Values estimated by a neural network for possibly hypothetical materials (not simulated directly):

According to ML-r2SCAN meta-GGA, YBiMgSe4 (P2/m) has an ε_∞ (r2SCAN) of 8.
At the ML-r2SCAN meta-GGA level, In6Sn3S10O5 (Pc) shows an electronic part of the relative permittivity (ε_el) of 5.4.
According to ML-HSE06 hybrid DFT, SrBeSn2As4 (I-4) has an electronic part of the relative permittivity (ε_el) of 12.
At the ML-HSE06 hybrid DFT level, InGa2YO6 (Imm2) shows an electronic part of the relative permittivity (ε_el) of 3.8.